Mg15Ta3Nb6Ag15Ru5 (space group P1) by ML-DFT-r2SCAN → absorption of a small sphere in water (700 to 1350 nm) 3.93 μm²/μm³
Y3Zn4P4 (space group Immm) by ML-DFT-r2SCAN → interband ε2 (1 eV) 20.0